Estimated by a model fitted to DFT

Task: estimate the ML-predicted HSE06 result for Lu on Hf's site next to N on O's site in monoclinic HfO2 (space group P21/c).
Answer: neutral binding energy 1.63 eV

Q: What does surrogate HSE06 give for Au on C's site next to O on C's site in 4H-SiC (space group P63mc)?
A: The fixed-charge binding energy for Au_C(-1) + O_C(+2) → Au_C–O_C(+1) is 1.84 eV.